We used a machine-learned model to estimate what the named method would give for every value below; these are not calculations or measurements. Some random noise has been added.

The energy of segregation (dopant at the optimal interface site minus dopant in the semiconductor) obtained with ML-predicted r2SCAN for Be substituting for Si at the junction of Al and Si(110) (remark: an idealized interface) is about -1.4 eV.
For an extra Cr atom between lattice sites located at the Ge(001)/LaRu2 boundary (remark: an idealized interface), we find the ML-predicted r2SCAN interfacial segregation energy (energy at the preferred interface site, taking the semiconductor interior as zero) to be about -1.76 eV.
In the ML-predicted r2SCAN description of an extra Mn atom between lattice sites at the interface of YGe on Si(111) (remark: an idealized interface), the interfacial segregation energy is about -1.5 eV.
As for the Sn4V cluster in Si with an extra Co atom between lattice sites attached, the trapping energy (energy released when the neutral cluster binds one more neutral interstitial) with ML-predicted HSE06 comes out at about 1.7 eV.
Based on ML-predicted HSE06, the defect-pair binding energy for the C-on-O substitution immediately neighbouring Pd substituting for Zr in ZrSiO4 (remark: all defects neutral) is estimated at 2.5 eV.
Our ML-predicted HSE06 estimate of the binding energy (neutral pair relative to its separate neutral parts, positive if bound) for the nearest-neighbour pair of an interstitial Al atom and the Na-on-B substitution in cubic BN is 7.5 eV.
With the ML-predicted HSE06 functional, the binding energy (separated minus paired, all defects neutral) for interstitial Fe in the first coordination shell of Ca at a site normally held by W in bulk 2H-WS2 works out to 1.1 eV.
The ML-predicted r2SCAN number for the segregation energy (dopant energy at the best interface site minus that inside the semiconductor) of the Zn_i defect at an interface site in the IrO2 (rutile type)/Si(110) stack (remark: an idealized interface) is -1.2 eV.
Using ML-predicted HSE06, we find that the neutral-pair binding energy for the first-neighbour pair formed by the Te monovacancy and one Pt atom in an interstitial position in zinc-blende CdTe is about 1.7 eV.
The ML-predicted HSE06 value of the neutral-state binding energy for the Zr-on-In substitution and an interstitial Mo atom in adjacent positions in the In0.5Ga0.5As, with In and Ga in alternate (001) planes (the real alloy is mostly random) lattice is about 1.30 eV.
[ML-predicted HSE06] The binding energy (energy released when two neutral defects form a neutral pair) for a defect pair in Sc2O3 with a single As atom replacing O next to Cr at an interstitial site is about 3.54 eV.
With exchange and correlation described by ML-predicted r2SCAN+rVV10, the relaxed adhesion energy (work per area to split the interface, minimized over which surface keeps the impurity) for Pd(111) on BeO(10-10) (wurtzite structure) with 4.3 atoms/nm² of O trapped beneath the film (remark: this method failed a lab check: a work of adhesion's change between two substrates) is 1.0 J/m².
